A fitted model's guesses

We ran ML-r2SCAN meta-GGA on monoclinic intermetallic TaVGa4 (C2/m) and found that its product of electrical resistivity ρ and carrier mean free path λ is 21.0 ×10⁻¹⁶ Ω m².
When BiGaSe (Pnma) (at 300 K) is calculated with ML-r²SCAN+rVV10, the mode-heat-capacity-weighted average anharmonic linewidth as a percentage of frequency is 0.89.
When orthorhombic intermetallic ScTaRu2Sn2 (Pmn21) is calculated with ML-r2SCAN meta-GGA, the predicted dE_g^dir/d ln V is 0.17 eV.
We ran ML-r2SCAN meta-GGA on Zn2Pt9In (P4/mmm) and found that its figure of merit ρλ along the optimal transport axis is 8.1 ×10⁻¹⁶ Ω m².
We ran ML-r²SCAN+rVV10 on monoclinic lanthanum disilicate (001) on a tetragonal silver gallium sulfide (103) substrate and found that its dipole-induced potential shift at the interface is -1.37 eV.
We ran ML-r2SCAN meta-GGA on Na2SrMnO4 (Pmn21) and found that its theoretical density is 3.63 g/cc.
We ran ML-r2SCAN meta-GGA on tetragonal Ni2FeAgN (nickel iron silver nitride) (P4/mmm) and found that its volume dependence of the magnetic moment, ∂ln m/∂ln V is 0.73.
We ran ML-r2SCAN meta-GGA on orthorhombic intermetallic SrLa3Co (Cmmm) and found that its L* value is 79.9.